ML estimates for real and hypothetical materials.

Formula	Method	Remark	ΔVt [V]
amorphous SiO2/HfO2 stack with a layer of thallium oxide at a cation areal density of 10.9×10¹⁴ cm⁻²	ML-r2SCAN	a learned potential made the glass; this method failed a lab check; the HfO2 is largely crystalline	-1.157
amorphous SiO2–HfO2 dielectric stack incorporating a layer of Nb–Gd–O with cation fractions of 50% Nb and 50% Gd	ML-r2SCAN	a learned potential made the glass; this method failed a lab check; the HfO2 is largely crystalline	-0.207
amorphous SiO2–HfO2 dielectric stack incorporating a layer of Ba–Sn–O with cation fractions of 50% Ba and 50% Sn	ML-r2SCAN	a learned potential made the glass; this method failed a lab check; the HfO2 is largely crystalline	-0.796
amorphous SiO2–HfO2 dielectric stack incorporating a layer of Pr–Zr–O with cation fractions of 75% Pr and 25% Zr	ML-r2SCAN	a learned potential made the glass; this method failed a lab check; the HfO2 is largely crystalline	-0.493
amorphous SiO2–HfO2 dielectric stack incorporating a layer of Y–Dy–O with cation fractions of 75% Y and 25% Dy	ML-r2SCAN	a learned potential made the glass; this method failed a lab check; the HfO2 is largely crystalline	-0.390
amorphous SiO2–HfO2 dielectric stack incorporating a layer of Ti–Dy–O with cation fractions of 75% Ti and 25% Dy	ML-r2SCAN	a learned potential made the glass; this method failed a lab check; the HfO2 is largely crystalline	-0.125
amorphous SiO2–HfO2 dielectric stack incorporating a layer of Tl–Y–O with cation fractions of 75% Tl and 25% Y	ML-r2SCAN	a learned potential made the glass; this method failed a lab check; the HfO2 is largely crystalline	-1.024
amorphous SiO2/HfO2 with an oxide layer of 75% C and 25% Pb	ML-r2SCAN	a learned potential made the glass; this method failed a lab check; the HfO2 is largely crystalline	-0.836
amorphous SiO2–HfO2 dielectric stack incorporating a layer of Ba–In–O with cation fractions of 75% Ba and 25% In	ML-r2SCAN	a learned potential made the glass; this method failed a lab check; the HfO2 is largely crystalline	-1.149
amorphous SiO2–HfO2 dielectric stack incorporating a layer of Cs–Ti–O with cation fractions of 75% Cs and 25% Ti	ML-r2SCAN	a learned potential made the glass; this method failed a lab check; the HfO2 is largely crystalline	-1.722
amorphous SiO2–HfO2 dielectric stack incorporating a layer of Ra–Eu–O with cation fractions of 75% Ra and 25% Eu	ML-r2SCAN	a learned potential made the glass; this method failed a lab check; the HfO2 is largely crystalline	-1.036
amorphous SiO2–HfO2 dielectric stack incorporating a layer of Ag–Rb–O with cation fractions of 75% Ag and 25% Rb	ML-r2SCAN	a learned potential made the glass; this method failed a lab check; the HfO2 is largely crystalline	-1.287
amorphous SiO2/HfO2 with an oxide layer of 75% Tb and 25% Gd	ML-r2SCAN	a learned potential made the glass; this method failed a lab check; the HfO2 is largely crystalline	-0.423
amorphous SiO2/HfO2 with an oxide layer of Ti, at 10.9×10¹⁴ cations/cm²	ML-r2SCAN	a learned potential made the glass; this method failed a lab check; the HfO2 is largely crystalline	-0.090
amorphous SiO2–HfO2 dielectric stack incorporating a layer of V–Yb–O with cation fractions of 75% V and 25% Yb	ML-r2SCAN	a learned potential made the glass; this method failed a lab check; the HfO2 is largely crystalline	-0.154
amorphous SiO2–HfO2 dielectric stack incorporating a layer of Ta–Gd–O with cation fractions of 75% Ta and 25% Gd	ML-r2SCAN	a learned potential made the glass; this method failed a lab check; the HfO2 is largely crystalline	-0.173
amorphous SiO2/HfO2 with an oxide layer of 75% Sm and 25% Nb	ML-r2SCAN	a learned potential made the glass; this method failed a lab check; the HfO2 is largely crystalline	-0.357
amorphous SiO2/HfO2 with an oxide layer of 50% Eu and 50% Tb	ML-r2SCAN	a learned potential made the glass; this method failed a lab check; the HfO2 is largely crystalline	-0.428
amorphous SiO2–HfO2 dielectric stack incorporating a layer of Gd–U–O with cation fractions of 75% Gd and 25% U	ML-r2SCAN	a learned potential made the glass; this method failed a lab check; the HfO2 is largely crystalline	-0.306
amorphous SiO2–HfO2 dielectric stack incorporating a layer of Sr–Nd–O with cation fractions of 75% Sr and 25% Nd	ML-r2SCAN	a learned potential made the glass; this method failed a lab check; the HfO2 is largely crystalline	-1.045
amorphous SiO2–HfO2 dielectric stack incorporating a layer of Nd–Ti–O with cation fractions of 75% Nd and 25% Ti	ML-r2SCAN	a learned potential made the glass; this method failed a lab check; the HfO2 is largely crystalline	-0.431
amorphous SiO2–HfO2 dielectric stack incorporating a layer of W–Sc–O with cation fractions of 75% W and 25% Sc	ML-r2SCAN	a learned potential made the glass; this method failed a lab check; the HfO2 is largely crystalline	-0.156
amorphous SiO2–HfO2 dielectric stack incorporating a layer of Gd–Ce–O with cation fractions of 50% Gd and 50% Ce	ML-r2SCAN	a learned potential made the glass; this method failed a lab check; the HfO2 is largely crystalline	-0.473
amorphous SiO2–HfO2 dielectric stack incorporating a layer of Ag–Th–O with cation fractions of 50% Ag and 50% Th	ML-r2SCAN	a learned potential made the glass; this method failed a lab check; the HfO2 is largely crystalline	-0.761
amorphous SiO2/HfO2 with an oxide layer of 75% Dy and 25% Sn	ML-r2SCAN	a learned potential made the glass; this method failed a lab check; the HfO2 is largely crystalline	-0.311
amorphous SiO2–HfO2 dielectric stack incorporating a layer of Cs–Ti–O with cation fractions of 50% Cs and 50% Ti	ML-r2SCAN	a learned potential made the glass; this method failed a lab check; the HfO2 is largely crystalline	-1.132
amorphous SiO2–HfO2 dielectric stack incorporating a layer of Sc–La–O with cation fractions of 75% Sc and 25% La	ML-r2SCAN	a learned potential made the glass; this method failed a lab check; the HfO2 is largely crystalline	-0.282
amorphous SiO2–HfO2 dielectric stack incorporating a layer of W–Ce–O with cation fractions of 75% W and 25% Ce	ML-r2SCAN	a learned potential made the glass; this method failed a lab check; the HfO2 is largely crystalline	-0.393
amorphous SiO2–HfO2 dielectric stack incorporating a layer of Ag–Mo–O with cation fractions of 50% Ag and 50% Mo	ML-r2SCAN	a learned potential made the glass; this method failed a lab check; the HfO2 is largely crystalline	-0.678
amorphous SiO2–HfO2 dielectric stack incorporating a layer of Nb–Na–O with cation fractions of 75% Nb and 25% Na	ML-r2SCAN	a learned potential made the glass; this method failed a lab check; the HfO2 is largely crystalline	-0.650
amorphous SiO2–HfO2 dielectric stack incorporating a layer of Gd–Rb–O with cation fractions of 75% Gd and 25% Rb	ML-r2SCAN	a learned potential made the glass; this method failed a lab check; the HfO2 is largely crystalline	-0.857
amorphous SiO2–HfO2 dielectric stack incorporating a layer of Gd–Dy–O with cation fractions of 75% Gd and 25% Dy	ML-r2SCAN	a learned potential made the glass; this method failed a lab check; the HfO2 is largely crystalline	-0.432